Task: estimate the ML-HSE06 result for a vacant Ni site in nickel zirconium tungsten nitride (NiZrWN4) (space group P-1) (remark: further charges may be stable).
Answer: (-/0) thermodynamic transition level above the valence band edge 0.72 eV

Task: estimate the ML-PBEsol+U result for barium manganate(V) (space group R-3m) (remark: without LO-TO splitting).
Answer: highest Γ-point phonon frequency 830 cm-1